Estimates for ideal, clean interfaces

Formula & Functional & Remark & Result \\
\hline
ruthenium (10-11) (P63/mmc) on top of Ir3Si (101) (I4/mcm) & ML-estimated r²SCAN+rVV10 & - & separation work 5.4 J/m2 \\
iron platinum (101) (P4/mmm) on top of IrGe (001) (Pnma) & ML-estimated r²SCAN+rVV10 & - & separation work 2.8 J/m2 \\
orthorhombic perovskite-type strontium stannate (001)/ruthenium (0001) interface & ML-estimated r²SCAN+rVV10 & this method failed a lab check: a work of adhesion's change between two substrates & ideal work of separation (W_sep) 2.2 J/m2 \\
protactinium (110) (I4/mmm) on top of SrCaGe (001) (Pnma) & ML-estimated r²SCAN+rVV10 & this method failed a lab check: work of separation & separation work 1.7 J/m2 \\
V3S (110) (I-42m) on top of sodium (100) (Im-3m) & ML-estimated r²SCAN+rVV10 & - & separation work 0.9 J/m2 \\
NbIr3 (100) (Pm-3m) on top of titanium (0001) (P63/mmc) & ML-estimated r²SCAN+rVV10 & - & separation work 6.6 J/m2 \\
ThNi2 (0001) (P6/mmm) on top of Rb2PtS2 (011) (Immm) & ML-estimated r²SCAN+rVV10 & this method failed a lab check: work of separation & separation work 1.2 J/m2 \\
Pnma Ir3Si4(100) on Cmcm ZrSi2(021) & ML-estimated r²SCAN+rVV10 & - & separation work 2.7 J/m2 \\
dimolybdenum nitride (001) (I41/amd) on top of potassium hexachlorostannate (100) (Fm-3m) & ML-estimated r²SCAN+rVV10 & this method failed a lab check: work of separation & separation work 0.6 J/m2 \\
CuPd(110) on Sn-ended Zr2SnC(0001) (211 MAX structure) & ML-estimated r²SCAN+rVV10 & this method has passed no lab check, and failed one on pairs that react & ideal work of separation (W_sep) 3.2 J/m2 \\
Mg(0001) on MoN(0001) (δ-MoN structure) & ML-estimated r²SCAN+rVV10 & this method has passed no lab check, and failed one on pairs that react & ideal work of separation (W_sep) 3.1 J/m2 \\
copper (111) (Fm-3m) on top of gallium nitride (100) (F-43m) & ML-estimated r²SCAN+rVV10 & this method failed a lab check: work of separation & separation work 3.3 J/m2 \\